K5InF8 (space group I-4) was studied in ML-r2SCAN, where its predicted VBM–CBM gap equals 5.64 eV.
Within ML-r2SCAN+rVV10, CdC2O2N2H6I2 (space group P-1, triclinic) is found to have a modulus of rigidity (G) of 6.0 GPa.
Migration of the Mn vacancy in Ta2Mn2CrInO11 (space group C2/m, monoclinic) (ion charge: 2, path: the easiest) was studied in ML-HSE06 on a learned potential's paths, where its migration energy equals 2.15 eV.
Within ML-r2SCAN+rVV10, a CuPd (110) coating on SrO (110) (remark: this method failed a lab check) is found to have an interface separation energy of 1.53 J m-2.
Li5Be2Mo8Si12In2N32 (space group C2/m, monoclinic) was studied in ML-r2SCAN+rVV10, where its formation energy equals -1.06 eV/atom.
Sr5La5CuNi4O20 (space group P1, triclinic) was studied in ML-r2SCAN, quasi-harmonic to first order, where its mean linear thermal expansion coefficient at 300 K from r2SCAN equals 11.6 ppm/°C.
Within ML-r2SCAN, a neutral Li vacancy in LiPt2O6 (space group Fd-3m) (Li-rich) is found to have a defect formation enthalpy ΔH_f of 4.74 eV.
amorphous IGTO (In:Ga:Sn = 53:38:9) was studied in ML-r2SCAN+rVV10 (remark: a learned potential made the glass), where its formation energy equals -1.86 eV/atom.
Within ML-r2SCAN, In on InP(110) is found to have an interfacial energy of 0.37 J m-2.
Within ML-HSE06, La2YAg2 (space group P4/mbm, tetragonal) is found to have a predicted VBM–CBM gap of 0.00 eV.
Within ML-r2SCAN with HSE06 band edges, Mg on the Nb site in Mg2Nb2O7 (space group C2/c, monoclinic) (remark: further charges may be stable) is found to have a (+/0) defect level above the top of the valence band of 1.86 eV.
Within ML-r2SCAN, the (11-21) surface of MnPt2O6 (space group P-31m) is found to have a WF of 6.57 eV.
Ti6AlGa3Po4O26 (space group P4/m, tetragonal) was studied in ML-r2SCAN, where its high-frequency dielectric constant equals 5.67.
Within ML-r2SCAN, Pt3Pb on a ZnO (0001) substrate is found to have an interfacial energy of 0.78 J m-2.
Within ML-r2SCAN, AgBe2AlS4 (space group Pc, monoclinic) is found to have a predicted VBM–CBM gap of 3.58 eV.
The H interstitial in sodium selenide (space group Fm-3m, cubic) was studied in ML-HSE06 (remark: further charges may be stable), where its (+/0) defect level above the top of the valence band equals 1.79 eV.
the SrYSi10C3N19(11-20) surface (space group P6_3mc, hexagonal) (from the bulk band edges) was studied in ML-r2SCAN+rVV10, where its ionization potential (IP) equals 6.24 eV.
the KTl2Sc3F12(01-15) surface (space group R-3m, rhombohedral) was studied in ML-r2SCAN+D3, where its ionization potential (IP) equals 7.37 eV.
Within ML-r2SCAN+D3, amorphous Sb-Ge-S-Si (29 at.% Ge, 16 at.% S and 7 at.% Si, balance Sb) (remark: a learned potential made the glass) is found to have a predicted bandgap energy with band tails omitted of 1.10 eV.
CoC6N6H3 (space group P-31m) (at 300 K) was studied in ML-r2SCAN, where its lattice thermal conductivity without isotope scattering equals 2.90 W/(m·K).
Within ML-r2SCAN, the Lu2BiS3Cl3(001) surface (space group P2_1/m, monoclinic) is found to have an ionization potential (IP) of 7.01 eV.
Within ML-r2SCAN, amorphous Nb51Si49 oxide (remark: a learned potential made the glass) is found to have a static dielectric constant of 9.6.
Ba2Li2ScAlO8 (space group R-3c, rhombohedral) (for T = 300 K) was studied in ML-r2SCAN+U, where its lattice thermal conductivity without isotope scattering equals 3.9 W/(m·K).
Within ML-r2SCAN+rVV10 with HSE06 band edges, Im-3m W(110) on I4/mcm AgAuF4(101) (remark: this method failed a lab check) is found to have a Φ_Bn of 1.06 eV.